Compound & Symmetry & Functional & Vibrational free energy at 298 K [meV/atom] \\
\hline
BaAl$_2$(P$_2$O$_7$)$_2$ & P$\bar{1}$, triclinic & ML-r²SCAN & 80 \\